Estimates, from a fitted model

Columns: ML-estimated band gap E_g [eV]; ML-estimated thermal conductivity [W m⁻¹ K⁻¹]
Cd2AgSbSe4 | 1.23, 0.429
Mn0.8Cd0.2Br2 | 4.36, 1.07
Cs3Bi0.37Sb1.63Br9 | 2.44, 0.273
Ba0.8Sr0.2YGe4N7 | 3.40, 4.19
Na2ZnSb4SeO13 | 3.66, 2.09
ZnN2O6 | 4.50, 1.96
TaRbB2O6 | 4.49, 2.96
Li2IrC0.3O2.7 [C2/m] | 1.34, 2.78
Ge0.04W0.96S2 | 2.05, 79
Ag2Se0.92O0.08 | 0.46, 0.293
Na0.5GeBi0.0175Pb1.7325S4 | 2.01, 0.60
Ta3AsSn3O12 | 2.81, 1.64
N3CsAl4Si19 | 0.89, 6.9
Cu3TaSe2S2 [Cmm2] | 2.48, 2.84
Cs0.04Rb0.96InSn2Se6 | 1.83, 0.68
La2Al0.33Sb0.2In0.8S5 | 2.30, 0.91
Au0.95Ga0.05SeCl | 1.67, 0.78
O0.5Ge0.94Zr0.06Pb1.75S4 | 2.09, 0.63
Na3Gd6Cr3Fe4S21 | 1.09, 1.48
BaLa1.96Dy0.04NiSe5 | 0.95, 0.78
TlYOS | 2.23, 1.53
Mn0.92Zn0.92B0.32Si0.84S4 | 3.30, 2.10
Fe(NOS)2 | 2.39, 3.45
Al0.94In0.06N | 5.33, 26.8